Surrogate-model predictions

1. P4/mmm MnGa(001) on P213 CoSi(100): ML-estimated r²SCAN+rVV10 work of separation 3.62 J/m²